Surrogate-model predictions

[surrogate HSE06] alpha-GaN, hafnium substitutional on gallium next to a cadmium substitutional on gallium: binding energy of the complex ((Cd_Ga–Hf_Ga)^+ formed from Cd_Ga^0 + Hf_Ga^+, energy cost of separating the pair) = 0.17 eV
[ML-HSE06] HfO2 in Pca21, Ca on Hf's site next to La on Hf's site: binding energy of the complex ((Ca_Hf–La_Hf)^3- formed from Ca_Hf^2- + La_Hf^-, energy cost of separating the pair) = -0.24 eV
[ML-HSE06] 4H-SiC in P63mc, Ga on Si's site next to interstitial Be: binding energy of the complex (Fermi energy at the conduction band edge, energy cost of separating the pair) = 0.17 eV
[ML-predicted HSE06] wurtzite AlN, aluminum interstitial next to a phosphorus substitutional on nitrogen: binding energy of the complex (neutral defects, energy cost of separating the pair) = 0.64 eV
[ML-estimated HSE06] alpha-quartz SiO2 in P3221, phosphorus substitutional on oxygen next to a fluorine substitutional on oxygen: binding energy of the complex (neutral defects, energy cost of separating the pair) = 4.31 eV
[ML-estimated HSE06] c-Si, substitutional zinc next to substitutional aluminum: binding energy of the complex (Fermi energy at the valence band edge, energy cost of separating the pair) = 1.16 eV
[surrogate HSE06] α-Al2O3 in R-3c, Hf on Al's site next to Na on Al's site: binding energy of the complex (Fermi energy at mid-gap, energy cost of separating the pair) = 1.26 eV
[ML-estimated HSE06] monoclinic ZrO2 in P21/c, C on Zr's site next to interstitial F: binding energy of the complex ((C_Zr–F_i)^5- formed from C_Zr^4- + F_i^-, energy cost of separating the pair) = -0.1 eV
[ML-HSE06] sinoite (Si2N2O), lithium at an interstitial site next to a strontium substitutional on silicon: binding energy of the complex ((Sr_Si–Li_i)^- formed from Sr_Si^2- + Li_i^+, energy cost of separating the pair) = 2.34 eV
[surrogate HSE06] cubic Y2O3 in Ia-3, vacancy on the oxygen sublattice next to a beryllium substitutional on yttrium: binding energy of the complex ((Be_Y–V_O)^3- formed from Be_Y^2- + V_O^-, energy cost of separating the pair) = 0.49 eV